Task: estimate the ML-DFT-r2SCAN result for AgPtSr₂ (P2₁/m).
Answer: shear modulus 20.7 GPa

Task: estimate the ML-r2SCAN+rVV10 result for a (1 1 0)-oriented surface of Na₂CsAs (Pmmn).
Answer: surface energy 0.33 J/m2

Q: What does ML-DFT-r2SCAN give for Pt₂Sn₃/β-Ga₂O₃(001)?
A: The interface energy is 1.31 J/m².

Task: estimate the ML-DFT-r2SCAN result for a (0001)-oriented surface of Au₂Zn (P3̄m1).
Answer: work function 4.75 eV

Q: What does ML-r2SCAN+rVV10 give for RuCrSe₄ (P2/m)?
A: The bulk modulus is 55 GPa.

Task: estimate the ML-r2SCAN on a learned potential's paths result for Rh diffusion via vacancies in Rh₄Mn₃Ag (Pm3̄m) (path: the easiest).
Answer: migration barrier 1.94 eV

Q: What does ML-DFT-r2SCAN give for a (3 1 1̄)-oriented surface of Sc₂Ti₂C₃ (C2/m)?
A: The work function is 3.59 eV.

Task: estimate the ML-r2SCAN+rVV10, quasi-harmonic to first order result for CrLaBa₄Te₆ (P3̄).
Answer: mean linear thermal expansion at 300 K by r2SCAN 14.6 10⁻⁶/K